Output of a DFT surrogate

| Compound | Symmetry | Case | Theory | Remark | Result |
|---|---|---|---|---|---|
| Co₃V₂Cr₃ | Immm, no. 71 | - | ML-r2SCAN | - | reflectance (633 nm) 58 % |
| Y₃Zn₃Ti | Imm2, no. 44 | - | ML-r2SCAN | - | bulk over shear modulus 1.9 |
| Ca₁₂In₂Hg₂P₄Pt | P6̄2m, no. 189 | - | ML-r2SCAN | - | states at Fermi level with spin-orbit coupling 0.30 per eV per atom |
| LiTl4Br5 | Immm | - | ML-r2SCAN+rVV10 shifted to the HSE06 gap | - | Abbe number 13 |
| AcAl(BO₃)₂ | P1, no. 1 | - | ML-r2SCAN+U shifted to the HSE06 gap | - | Abbe number 67 |
| cubic FeRh(110)/orthorhombic ScAlN₂(110) [wurtzite (10-10)] | - | - | ML-r2SCAN+rVV10 | - | shortest distance across 2.0 Å |
| La₆Hf₇Si₃GeN₈ | Fdd2, no. 43 | - | ML-r2SCAN | - | volume 18 Å³/atom |
| CrP₂MoO₆ | R3, no. 146 | - | ML-r2SCAN+U and HSE06 | - | largest thickness coupling k2 2.6 % |
| GdCuGe | P6₃/mmc, no. 194 | - | ML-r2SCAN | - | elastic constant (C12) 62 GPa |
| Rb2KNaBr4 | Pna21 | - | ML-r2SCAN+rVV10 and r2SCAN | - | total infrared intensity 499 km/mol |
| YNi₈ | I4/mmm, no. 139 | - | ML-r2SCAN | - | reflectance (550 nm) 61 % |
| RbKS | Pnma, no. 62 | bromine-on-sulfur substitution (Br_{S}) | ML-r2SCAN+rVV10 with HSE06 band edges | further charges may be stable | transition level below conduction band (+1/0) 0.1 eV |
| MnFe₃Al₂ | Cmmm, no. 65 | - | ML-r2SCAN | - | unscreened plasma energy of free electrons 3.8 eV |
| Sc₂Rh₂Al₃Ge | Cm, no. 8 | - | ML-r2SCAN | - | colour CIELAB (L*) 76 |
| Rb2TlBr5 | Pnma | - | ML-r2SCAN | - | r2SCAN gap without the coupling 1.6 eV |
| NaIn₃Se₅ | P1, no. 1 | - | ML-r2SCAN+rVV10 | - | estimated least direct gap 1.5 eV |